Approximate values: calculated results with some random noise added.

Method: approximate r2SCAN+rVV10 with HSE06 band edges; property: conduction band offset E_c(InSe) − E_c(HfNI); structure: an InSe/HfNI van der Waals heterostructure; value: 0.0 eV.
If approximate DFT-r2SCAN is used for diffusion of interstitial molybdenum in gallium phosphide (GaP) (charge state 0) (remark: If the spin changes on the way, to 4 unpaired electrons, the barrier in r2SCAN could be as low as 1.72 eV; If the spin changes on the way, to 4 unpaired electrons, the barrier in HSE06 could be as low as 1.74 eV; If the spin changes on the way, to 2 unpaired electrons, the barrier in r2SCAN in the smaller cell could be as low as 2.10 eV), the resulting migration barrier in all three dimensions is about 2.0 eV.
System: the zinc–vacancy pair moving on the tantalum sublattice in bcc tantalum; functional: approximate DFT-r2SCAN; Arrhenius activation energy for diffusion: 3.9 eV.
Modelling the (V(N) + Y(Al)) complex in aluminum nitride (AlN) with approximate DFT-HSE06, one finds that the trap depth E_c − E_t (-/2-) is -0.13 eV.
Our approximate r2SCAN+rVV10 with HSE06 band edges estimate of the valence band offset E_v(Ga₂O₃) − E_v(AlGa₃N₄) for a rhombohedral Ga₂O₃ (011̄2)/monoclinic AlGa₃N₄ (010) [wurtzite (11-20)] junction is about -1.72 eV.
For the monoclinic MoO₂ (101̄)/orthorhombic Zr₃AlN (001) interface, we find the approximate r2SCAN+rVV10 ideal work of separation to be 2.96 J/m^2.
For Al substituting for Si at the interface between GaP and the Si(001) substrate (incorporated dose: 1.69x10^14 at/cm2), approximate DFT-HSE06 gives the energy with respect to the main interfacial site when replacing Si in the silicon interior as about 1.12 eV.
Based on approximate DFT-r2SCAN, the E_m (3D, upper bound) for the fluorine–vacancy pair moving on the oxygen sublattice in polar orthorhombic hafnium oxide (charge state +3) (remark: The guest and the vacancy have formal charges of one sign, so they may repel, and be kept together only by the definition) is estimated at about 1.1 eV.
We report the approximate DFT-HSE06 trap level E_t − E_v (3+/+) for F on O's site next to a vacancy of O in rutile SnO2 (P42/mnm) as 2.0 eV.
Next is the 2-fold supercell of a Σ5(310) boundary in tungsten with Cl occupying interstice 1 and S replacing the loosely packed host atom, where approximate DFT-r2SCAN puts the energy of segregation per defect at about -2.71 eV.
According to approximate r2SCAN (Ansatz, relaxing), the energy of segregation per defect for a Σ13(134) molybdenum grain boundary containing a monovacancy at the spacious site equals about -2.61 eV.
At the approximate r2SCAN (Ansatz, relaxing) level, the energy of segregation per defect for a Σ3(111) grain boundary in Cu with B in hole 1 and B for its tight atom is about -0.6 eV.
The predicted grain boundary segregation free energy for Cl-doped Ni at 750 K, using approximate DFT-r2SCAN, is -1.2 eV.
For a system consisting of interstitial F at the In₀.₅Ga₀.₅As/InP(001) interface (incorporated dose: 0.72x10^14 at/cm2), the approximate DFT-r2SCAN energy of segregation to the interface from within In₀.₅Ga₀.₅As is about -0.29 eV.
Entry for the (Be(Ga) + Be(Ga)) complex in gallium nitride (GaN): approximate DFT-r2SCAN trap level E_t − E_v (-/2-) = 0.7 eV.
With approximate DFT-r2SCAN, the W_sep (unrelaxed) for the crystalline Rh₃Nb/amorphous ZrO₂ interface, with 2 O/nm² at the interface (remark: a learned potential made the glass) is about 3.0 J/m^2.
